# Surrogate-model predictions for possibly hypothetical materials (not first-principles results)

At the ML-PBE0 level, the lutetium zinc titanium fluoride LuZn3Ti3F21 (C2/c, no. 15) shows a static dielectric constant of 8. At the ML-r²SCAN level, LaPTe (Pnma, no. 62) shows a static dielectric constant of 21. At the ML-r2SCAN+rVV10 level, ScB9As16PdW3 (P-3m1, no. 164) shows a static dielectric constant of 17. According to ML-r²SCAN, C7H15NaO7Te (I-4, no. 82) has a static dielectric constant of 4.9. According to ML-r2SCAN and HSE06, the barium cadmium iron nitride BaCdFeN2 (C2/m, no. 12) has a static dielectric constant of 16. At the ML-r²SCAN level, IrGa2 intermetallic (P2_1/c, no. 14) shows a static dielectric constant of 34. At the ML-r2SCAN+U and HSE06 level, the nickel titanium niobium oxide NiTiNbO6 (Fdd2, no. 43) shows a static dielectric constant of 37. At the ML-r²SCAN level, HgAl2Se4 (I-4) shows a static dielectric constant of 11. According to ML-PBEsol+U, RaSr3Zr4O12 (P4/mmm) has a static dielectric constant of 64. According to ML-HSE06, AgScSi2O6 (P4bm, no. 100) has a static dielectric constant of 9. At the ML-r2SCAN+rVV10 and PBEsol+U level, the indium tin bromide In2Sn3Br8 (C2/m, no. 12) shows a static dielectric constant of 24. According to ML-r²SCAN, SrCaSn (Pnma) has a static dielectric constant of 23. At the ML-r²SCAN level, Sr6TiSi2O12 (P-1, no. 2) shows a static dielectric constant of 18. At the ML-r2SCAN+U and HSE06 level, the gadolinium niobium oxide GdNbO3 (Pnma, no. 62) shows a static dielectric constant of 21. According to ML-r²SCAN, the strontium molybdenum selenide Sr3MoSe6 (Cmc2_1, no. 36) has a static dielectric constant of 12. At the ML-r2SCAN and r2SCAN+rVV10 level, the sodium lanthanum yttrium sulfide Na3La2YS6 (C2/m, no. 12) shows a static dielectric constant of 13. At the ML-r2SCAN and r2SCAN+rVV10 level, MgZnBeS3 (Cmme) shows a static dielectric constant of 8. At the ML-r2SCANh level, the palladium hafnium oxide PdHfO4 (Cmmm, no. 65) shows a static dielectric constant of 20. According to ML-r2SCAN+U and HSE06, the nickel cobalt molybdenum oxide Ni2CoMoO6 (Cmmm, no. 65) has a static dielectric constant of 18. According to ML-HSEsol, SrCPH6I3 (Pm, no. 6) has a static dielectric constant of 6.3. At the ML-r²SCAN level, the sodium lithium holmium sulfide NaLi2Ho3S6 (P2_1/c, no. 14) shows a static dielectric constant of 16. According to ML-HSE06, LiAgGe2Te3 (Cm, no. 8) has a static dielectric constant of 79. At the ML-r²SCAN level, HfNpSCl3 (P2_12_12_1, no. 19) shows a static dielectric constant of 12. At the ML-r2SCAN+U, with HSE06's ε∞ level, the zirconium titanium oxide Zr3Ti3O11 (I4/mcm, no. 140) shows a static dielectric constant of 45. At the ML-r²SCAN level, Sr(ClO3)2 (C2/c, no. 15) shows a static dielectric constant of 6.1. According to ML-r2SCAN+U and PBEsol+U, the bismuth nickel oxide Bi2Ni2O5 (P-1, no. 2) has a static dielectric constant of 26. According to ML-r²SCAN, Gd2O2S (P-3m1, no. 164) has a static dielectric constant of 14. At the ML-r2SCAN and r2SCAN+rVV10 level, CsKIn2Sb8 (P4/nbm) shows a static dielectric constant of 15. According to ML-r2SCAN and HSE06, Be27PoS26 (P3m1, no. 156) has a static dielectric constant of 7. According to ML-r2SCAN and HSE06, the sodium lithium iridium oxide Na2LiIrO4 (P2/m, no. 10) has a static dielectric constant of 12. According to ML-r²SCAN, the rubidium actinium gold sulfide Rb3Ac2AuS4 (P2_1/c, no. 14) has a static dielectric constant of 11. According to ML-r²SCAN, K3La(AsO4)2 (P2_1, no. 4) has a static dielectric constant of 11.